Values estimated by a neural network (not first-principles results)

| compound | method | remark | zero-frequency dielectric constant |
|---|---|---|---|
| amorphous silicon titanium oxynitride (Ti/(Si+Ti) = 0.08, N/(N+O) = 0.06) | ML-r2SCAN | a learned potential made the glass | 4.48 |
| amorphous Zr70Sr30 oxide | ML-r2SCAN | a learned potential made the glass | 19.4 |
| a-As₀.₅₇Se₀.₂₅In₀.₁₈ | ML-r2SCAN | a learned potential made the glass | 18.9 |
| a-Y₀.₄₆Hf₀.₂₄Zr₀.₂₁Al₀.₀₉O₁.₇₃ | ML-r2SCAN | a learned potential made the glass | 19.4 |
| amorphous Zn52Ge24In24 oxide | ML-r2SCAN | a learned potential made the glass | 12.6 |
| amorphous hafnium scandium oxynitride (Sc/(Hf+Sc) = 0.46, N/(N+O) = 0.41) | ML-r2SCAN | a learned potential made the glass | 23.9 |
| amorphous B39Sn22Al20Hf19 oxide | ML-r2SCAN | a learned potential made the glass | 9.9 |
| amorphous hafnium zirconium aluminum oxynitride (Zr/(Hf+Zr+Al) = 0.37, Al/(Hf+Zr+Al) = 0.09, N/(N+O) = 0.16) | ML-r2SCAN | a learned potential made the glass | 22.1 |
| a-Mg₀.₅₅Bi₀.₂₃B₀.₂₂O₁.₂₃ | ML-r2SCAN | a learned potential made the glass | 13.1 |
| amorphous Al37Hf36Zr27 oxynitride with 12% N | ML-r2SCAN | a learned potential made the glass | 17.7 |
| amorphous In42Sn40Zn18 oxide | ML-r2SCAN | a learned potential made the glass | 15.4 |
| a-In₀.₇Ga₀.₁₅Mg₀.₁₁Sn₀.₀₄O₁.₄₇ | ML-r2SCAN | a learned potential made the glass | 15.0 |
| amorphous Zr62Si38 oxynitride with 8% N | ML-r2SCAN | a learned potential made the glass | 14.7 |
| a-Zn₀.₄₅Ga₀.₃₃Al₀.₁₅In₀.₀₇O₁.₂₇ | ML-r2SCAN | a learned potential made the glass | 11.7 |
| amorphous B61Si29Ba10 oxide | ML-r2SCAN | a learned potential made the glass | 5.01 |
| Zr₀.₆₇Li₀.₂₃Ga₀.₁ metallic glass | ML-r2SCAN | a learned potential made the glass | 17.1 |
| amorphous Zr73Zn27 oxide | ML-r2SCAN | a learned potential made the glass | 22.2 |
| a-Hf₀.₉Nb₀.₀₆Zr₀.₀₄O₂.₀₃ | ML-r2SCAN | a learned potential made the glass | 19.9 |
| amorphous boron tantalum aluminum hafnium oxynitride (Ta/(B+Ta+Al+Hf) = 0.19, Al/(B+Ta+Al+Hf) = 0.15, Hf/(B+Ta+Al+Hf) = 0.03, N/(N+O) = 0.36) | ML-r2SCAN | a learned potential made the glass | 8.2 |
| a-Si₀.₄₈Se₀.₃₃As₀.₁₉ | ML-r2SCAN | a learned potential made the glass | 9.5 |
| a-La₀.₈₄Nb₀.₁₆O₁.₆₆ | ML-r2SCAN | a learned potential made the glass | 26.1 |
| amorphous Ti53Nb29La18 oxide | ML-r2SCAN | a learned potential made the glass | 28.0 |
| a-Se₀.₅₃As₀.₄₇ | ML-r2SCAN | a learned potential made the glass | 11.4 |
| amorphous Zn44Hf34Se22 oxide | ML-r2SCAN | a learned potential made the glass | 14.7 |
| a-La₀.₄₈C₀.₄₇N₀.₀₅ (density 2.383 g/cm³) | ML-r2SCAN | a learned potential made the glass | 18.8 |
| amorphous S55Ta45 oxide | ML-r2SCAN | a learned potential made the glass | 11.5 |
| amorphous Al54Hf28Zr18 oxide | ML-r2SCAN | a learned potential made the glass | 14.3 |
| amorphous magnesium silicon oxynitride (Si/(Mg+Si) = 0.45, N/(N+O) = 0.21) | ML-r2SCAN | a learned potential made the glass | 8.5 |
| amorphous Ni67B20Nb13 oxide | ML-r2SCAN | a learned potential made the glass | 12.0 |
| amorphous Ti64Al36 oxide | ML-r2SCAN | a learned potential made the glass | 20.9 |
| amorphous zirconium lanthanum aluminum hafnium oxynitride (La/(Zr+La+Al+Hf) = 0.16, Al/(Zr+La+Al+Hf) = 0.16, Hf/(Zr+La+Al+Hf) = 0.08, N/(N+O) = 0.31) | ML-r2SCAN | a learned potential made the glass | 24.2 |
| a-Al₀.₇₈Sc₀.₁₅Si₀.₀₇O₁.₅₃ | ML-r2SCAN | a learned potential made the glass | 9.5 |